These calculated values have been blurred a little, so none is exact

When K atom at an interstitial site, q = +1 in hafnon, HfSiO4 is calculated with approximate r2SCAN, the rate-limiting migration barrier (along [0 0 1]) is 0.07 eV. When Be on Al's site next to Mg on Al's site in wurtzite AlN is calculated with approximate HSE06, the binding energy when E_F lies at the valence band's top is 0.36 eV. We ran approximate HSE06 on Ga substituting for Si next to interstitial C in Si-I and found that its energy lowering upon pairing, Ga_Si(-1) + C_i(+1) → Ga_Si–C_i(0) is 0.7 eV. When La on Hf's site next to Sc on Hf's site in monoclinic HfO2 is calculated with approximate HSE06, the binding energy (Fermi level at the conduction band's bottom) is -0.15 eV. We ran approximate HSE06 hybrid DFT on P on C's site next to vanadium (V, which isn't a vacancy) on Si's site in 4H-SiC in P63mc and found that its (2+/+) defect level above the top of the valence band is 0.59 eV. When As on C's site next to S on C's site in C in Fd-3m is calculated with approximate HSE06 (remark: As_C–S_C(+1) has rearranged away from the named sites; the host may rearrange around As_C–S_C(+1); As_C–S_C(0) has rearranged away from the named sites; the host may rearrange around As_C–S_C(0)), the +1/0 ionization level above the VBM is 2.56 eV. When vacancy-mediated Ta diffusion in Co in P63/mmc (hcp, on Co's site, paired with a vacancy of Co) is calculated with approximate r2SCAN, the migration barrier (in all three dimensions) is 0.53 eV. We ran approximate r2SCAN on migration of interstitial B in GaN in P63mc (wurtzite, charge +1) and found that its diffusion barrier (within the (0 0 1) plane) is 1.47 eV. When a C_O substitution paired with a H atom at an interstitial site in Hf0.5Zr0.5O2 in hafnia's polar orthorhombic form, with Hf and Zr in alternate (001) planes is calculated with approximate HSE06, the binding energy (positive if they attract) (between neutral defects) is 3.56 eV. We ran approximate r2SCAN on the +3 state of P on interstitial sites in SnO2 in P42/mnm (rutile) (remark: At the lowest form or the saddle a carrier is only weakly bound, and spreads over much of the supercell) and found that its migration energy (along [0 0 1]) is 1.71 eV. When a complex of a vacant N site and a single C atom replacing B at nearest-neighbour separation in BN in F-43m is calculated with approximate HSE06 (remark: C_B–v_N can rearrange into a lower defect; v_N can rearrange into a lower defect), the E_B (neutral) is 3.7 eV. We ran approximate HSE06 on the C_Si-O_i complex in zinc-blende SiGe (an ordered alloy) (remark: C_Si–O_i(0) can rearrange into a lower defect; C_Si(0) can rearrange into a lower defect) and found that its neutral-state association energy is 0.24 eV. When the C_Si-Cu_i pair in α-quartz SiO2 is calculated with approximate HSE06 (remark: C_Si–Cu_i can rearrange into a lower defect), the binding energy (positive if they attract) (between neutral defects) is 1.77 eV. We ran approximate HSE06 on Co migration by the interstitial mechanism in In2O3 in Ia-3 (bixbyite, charge +2, unpaired electrons: 3) and found that its migration barrier (in all three dimensions) is 0.09 eV. When the V_O defect as a nearest neighbour of N occupying one O site in sapphire (Al2O3) is calculated with approximate HSE06, the +3/+2 charge-state transition energy above the VBM is 0.82 eV. We ran approximate HSE06 on Au migration by the interstitial mechanism in CdTe in F-43m (zinc-blende, charge +1) and found that its kinetic barrier to long-range diffusion (in all three dimensions) is 0.13 eV. We ran approximate HSE06 on a nearest-neighbor pair of Zn at an In site and substitutional O on the P sublattice in zinc-blende InP and found that its equilibrium binding energy at the conduction band's bottom is 0.58 eV. We ran approximate HSE06 on N on O's site next to interstitial H in hexagonal La2O3 (remark: the host may rearrange around N_O–H_i(+6); N_O–H_i(+6) may not be converged; the host may rearrange around N_O(+5); N_O(+5) may not be converged) and found that its binding energy (attraction positive) for N_O(+5) + H_i(+1) → N_O–H_i(+6) is -0.24 eV. We ran approximate r2SCAN on Ni_i^0 in BeO (wurtzite) and found that its migration energy (within the (0 0 1) plane) is 0.61 eV. We ran approximate HSE06 on Sc on the Zr site paired with a V_O vacancy in monoclinic ZrO2 and found that its E(+1/0) − E_VBM is 3.86 eV. When the O_As-O_As complex in zinc-blende GaAs in F-43m is calculated with approximate HSE06 (remark: the host may rearrange around O_As–O_As(0)), the E(+2/0) − E_VBM is -0.02 eV. When Ni migration by the interstitial mechanism in Y2O3 in Ia-3 (bixbyite, charge 0) is calculated with approximate r2SCAN, the energy barrier for diffusion (excluding formation) (in all three dimensions) is 1.34 eV. When the +1 state of diffusing Na interstitials in Y3Al5O12 in Ia-3d (garnet) is calculated with approximate r2SCAN, the diffusion barrier (along [1 -1 1]) is 0.32 eV. We ran approximate r2SCAN on Br_int in the -1 charge state in InGaAs2 (ordered zinc-blende) and found that its energy barrier for diffusion (excluding formation) (within the (0 0 1) plane) is 0.44 eV.